compound, symmetry, functional, remark, "relative change in magnetic moment per unit volumetric strain, (dM/M)/(dV/V)"
Rb2NaMnF6, R-3m, ML-r²SCAN+U, -, 0.02
DyNiGe, Pnma, ML-r2SCAN, 4f moments left out, 1.15
CrTi6GaN2, P4/mmm, ML-r2SCAN, -, 3.70
MnAlTe4, P2/m, ML-r²SCAN+rVV10, -, 0.41